Formula  Space group  Theory  Estimated energy gap [eV]
intermetallic Ba2Ir2Zn3Ga  Cm, #8  ML-r2SCAN  0.0
KLiHfCl6 (potassium lithium hafnium chloride)  C2/m, #12  ML-r2SCAN  4.7
CaZnSb2 (calcium zinc antimonide)  R3m, #160  ML-r2SCAN+rVV10  0.0
CsLi6BiO6 (cesium lithium bismuth oxide)  R-3m, #166  ML-r2SCAN  2.3